Note: every value here is a machine-learned estimate of the named method's result; none was calculated or measured. Some random noise has been added.

For a system consisting of a lanthanum–selenium defect pair (La$_{Ge}$–Se$_{Ge}$) in diamond-cubic germanium (Fd-3m, #227), the surrogate DFT-HSE06 binding energy (positive if bound) for neutral defects is 2.8 eV.
For Fe on Si's site next to W on Si's site in zinc-blende SiGe (F-43m, an ordered alloy), the pairing energy for neutral defects (> 0 is attractive) expected from surrogate DFT-HSE06 is about 0.90 eV.
Within the surrogate DFT-HSE06 approximation, the interstitial detachment energy (cost of moving the added interstitial far from the cluster, all species neutral) for interstitial ruthenium trapped by the Mg3V complex in diamond cubic Si (Fd-3m) takes the value 2.4 eV.
The short answer is that the surrogate DFT-HSE06 pair binding energy (neutral defects, isolated defects minus complex) for a nearest-neighbor Ag_i–Sc_Si pair in Si is about 2.7 eV.
In this work, the binding energy Eb for neutral pair from neutral constituents (positive if bound) for Bi on Si's site next to Zr on Si's site in diamond cubic Si (Fd-3m) at the surrogate DFT-HSE06 level is about 1.4 eV.
Turning to C on Ge's site next to interstitial Cr in zinc-blende SiGe (F-43m, an ordered alloy), the surrogate DFT-HSE06 complex binding energy (neutral defects, energy cost of separating the pair) amounts to 0.6 eV.
Question: For a zinc–iron defect pair (Zn_{Ge}–Fe_{Ge}) in diamond-cubic germanium, what is the binding energy of the complex (neutral defects, isolated defects minus complex) in surrogate DFT-HSE06? Answer: about -0.3 eV.
Here the Eb (positive if bound) for neutral defects for magnesium at a substitutional site neighboring an interstitial carbon atom in Ge is given by surrogate DFT-HSE06 as 1.8 eV.
Note on the molybdenum interstitial bound to a vacancy whose nearest neighbours include one Al in diamond-cubic Ge (Fd-3m): neutral-interstitial binding energy with surrogate DFT-HSE06 is about 2.6 eV.
With the surrogate DFT-HSE06 functional, the interstitial trapping energy (energy before capture minus energy after, neutral charge states throughout) for the niobium interstitial bound to the vacancy-dopant cluster AlV in α-Ge works out to 2.35 eV.
Surrogate DFT-HSE06 incremental binding energy (separate cluster and interstitial minus the combined complex, all neutral) for diamond cubic Si (Fd-3m, No. 227) containing gold at an interstitial site attached to a dopant-vacancy complex of composition Zn4V: 3.7 eV.
Question: For the vacancy-centred SV cluster in Si after capturing an extra zinc atom between lattice sites, what is the trapping energy (energy released when the neutral cluster binds one more neutral interstitial) in surrogate DFT-HSE06? Answer: about 4.5 eV.
